crystal & theory & remark & elastic modulus [GPa] \\
\hline
amorphous Sb2S55Te43 & ML-r2SCAN+rVV10 & a learned potential made the glass & 15.7 \\
a-Ta$_{0.68}$Zn$_{0.25}$Si$_{0.05}$Al$_{0.02}$O$_{1.565}$N$_{0.343}$ & ML-r2SCAN+rVV10 & a learned potential made the glass & 107 \\
a-(MgO)$_{0.654}$(Sc$_{2}$O$_{3}$)$_{0.282}$(ZrO$_{2}$)$_{0.064}$ & ML-r2SCAN+rVV10 & a learned potential made the glass & 131 \\
a-Si$_{24}$B$_{47}$N$_{29}$ (at.%, 2.700 g/cm3) & ML-r2SCAN+rVV10 & a learned potential made the glass & 244 \\
a-B$_{48}$N$_{35}$H$_{17}$ (3.210 g/cm3) & ML-r2SCAN+rVV10 & a learned potential made the glass & 620 \\
amorphous Co$_{47}$Ba$_{28}$Zr$_{21}$Sc$_{4}$ alloy & ML-r2SCAN & a learned potential made the glass; the modulus is about 15% above a fully relaxed glass's & 31.9 \\
a-(Ta$_{2}$O$_{5}$)$_{0.429}$(HfO$_{2}$)$_{0.429}$(ZrO$_{2}$)$_{0.143}$ & ML-r2SCAN+rVV10 & a learned potential made the glass & 109 \\
amorphous Al45Ba26Si17Ca12 oxide & ML-r2SCAN+rVV10 & a learned potential made the glass & 69 \\
a-Hf$_{10}$C$_{42}$O$_{10}$H$_{38}$ (2.329 g/cm3) & ML-r2SCAN+rVV10 & a learned potential made the glass & 196 \\
amorphous Al74Zr26 oxynitride with 13% N & ML-r2SCAN+rVV10 & a learned potential made the glass & 157 \\
a-B$_{0.91}$Mg$_{0.09}$O$_{0.743}$N$_{0.475}$ & ML-r2SCAN+rVV10 & a learned potential made the glass & 77 \\
a-(In$_{2}$O$_{3}$)$_{0.358}$(Ta$_{2}$O$_{5}$)$_{0.308}$(SnO$_{2}$)$_{0.183}$(WO$_{3}$)$_{0.15}$ & ML-r2SCAN+rVV10 & a learned potential made the glass & 97 \\
a-Si$_{0.89}$In$_{0.11}$O$_{1.297}$N$_{0.432}$ & ML-r2SCAN+rVV10 & a learned potential made the glass & 103 \\
a-Si$_{56}$H$_{31}$C$_{13}$ (2.093 g/cm3) & ML-r2SCAN+rVV10 & a learned potential made the glass & 87 \\
a-(Sc$_{2}$O$_{3}$)$_{0.75}$(Al$_{2}$O$_{3}$)$_{0.16}$(P$_{2}$O$_{5}$)$_{0.09}$ & ML-r2SCAN+rVV10 & a learned potential made the glass & 128 \\
a-B$_{65}$N$_{15}$Si$_{12}$H$_{8}$ (3.048 g/cm3) & ML-r2SCAN+rVV10 & a learned potential made the glass & 438 \\
a-Bi$_{40}$Te$_{38}$Se$_{22}$ & ML-r2SCAN+rVV10 & a learned potential made the glass & 23.4 \\
a-Si$_{74}$H$_{22}$N$_{4}$ (2.381 g/cm3) & ML-r2SCAN+rVV10 & a learned potential made the glass & 108 \\
amorphous La50Zn32Al18 oxide & ML-r2SCAN+rVV10 & a learned potential made the glass & 84 \\
a-Hf$_{0.64}$W$_{0.28}$Nb$_{0.08}$O$_{0.776}$N$_{1.029}$ & ML-r2SCAN+rVV10 & a learned potential made the glass & 148 \\
a-(P$_{2}$O$_{5}$)$_{0.417}$(SiO$_{2}$)$_{0.425}$(Nb$_{2}$O$_{5}$)$_{0.157}$ & ML-r2SCAN+rVV10 & a learned potential made the glass & 58 \\
amorphous W$_{66}$B$_{34}$ alloy (2.144 g/cm3) & ML-r2SCAN+rVV10 & a learned potential made the glass & 299 \\
amorphous Co$_{42}$Ni$_{24}$Ba$_{22}$P$_{12}$ alloy & ML-r2SCAN & a learned potential made the glass; the modulus is about 15% above a fully relaxed glass's & 51.9 \\
a-(ZnO)$_{0.41}$(In$_{2}$O$_{3}$)$_{0.205}$(GeO$_{2}$)$_{0.386}$ & ML-r2SCAN+rVV10 & a learned potential made the glass & 90 \\